# Neural-network predictions for materials that may not exist (not first-principles results)

| compound | symmetry | method | predicted least direct gap with spin-orbit coupling [eV] |
|---|---|---|---|
| triclinic B2BaS6Se2 | P-1 | ML-r2SCAN+rVV10 | 1.78 |
| monoclinic Ag2Cl5HgLi | C2 | ML-GW (G0W0 from r2SCAN) | 3.45 |
| orthorhombic K2Te2Zn | Ibam | ML-hybrid DFT (HSE06) | 2.87 |
| monoclinic BaIn3O10Sr2Ta | P21 | ML-hybrid DFT (HSE06) | 3.70 |
| cubic AsAuCaSr | F-43m | ML-r2SCAN+rVV10 | 0.53 |
| LiTaI6 | R-3 | ML-r2SCAN+rVV10 | 1.01 |
| rhombohedral AgF12Fr2Ga3 | R-3m | ML-DFT (r2SCAN) | 3.09 |
| monoclinic MgO6Si2Sn | C2/c | ML-hybrid DFT (HSE06) | 4.25 |
| Na2LiGd3Be6H24 | P-3 | ML-hybrid DFT (HSE06) | 4.53 |
| orthorhombic Br2Ca2O | Pnma | ML-DFT (r2SCAN) | 4.67 |
| tetragonal BiBr16Ca3Fr7 | I-4 | ML-hybrid DFT (HSE06) | 3.70 |
| monoclinic MoOSSe2W | C2/c | ML-r2SCAN+rVV10 | 0.81 |
| Sr5GeAs2 | Pnma | ML-hybrid DFT (HSE06) | 0.91 |
| orthorhombic P5Tl | Pmc21 | ML-hybrid DFT (HSE06) | 1.78 |
| Tl3Ca2PaSe6 | C2/m | ML-hybrid DFT (HSE06) | 2.06 |
| monoclinic Ag4GaIn3S6Te2 | C2 | ML-DFT (r2SCAN) | 0.82 |
| tetragonal FeH4Na2 | I4/mmm | ML-hybrid DFT (HSE06) | 2.71 |
| trigonal F6HfLiRb | P-31c | ML-DFT (r2SCAN) | 7.93 |
| rhombohedral Ag3F6Li3Mo2O6 | R-3 | ML-DFT (r2SCAN) | 2.32 |
| Ca2PtSe4 | Pnma | ML-hybrid DFT (HSE06) | 1.40 |
| tetragonal Br4ClK5 | I4/m | ML-r2SCAN+rVV10 | 5.04 |
| orthorhombic Ba3SrTe4 | Cmmm | ML-r2SCAN+rVV10 | 1.75 |
| monoclinic Cl4K4Os | C2/c | ML-DFT (r2SCAN) | 1.34 |
| trigonal MgO6SnTe | P-31c | ML-DFT (r2SCAN) | 2.99 |
| monoclinic Cl8PtS2 | P21/c | ML-hybrid DFT (HSE06) | 2.93 |
| tetragonal H4K5NS17Sn5Zn4 | I-4m2 | ML-hybrid DFT (HSE06) | 2.65 |
| Cs6Mg3CuH3I10 | P21/m | ML-r2SCAN+rVV10 | 3.17 |
| triclinic BiMgRbSc2Se6 | P-1 | ML-r2SCAN+rVV10 | 2.02 |
| Na2CsF3 | C2/m | ML-DFT (r2SCAN) | 6.72 |
| monoclinic CaO4Te | P2/c | ML-hybrid DFT (HSE06) | 3.94 |
| rhombohedral AlBr4F6TlW | R-3 | ML-hybrid DFT (HSE06) | 2.27 |
| monoclinic MoO14Sn3Te4 | C2/c | ML-hybrid DFT (HSE06) | 2.64 |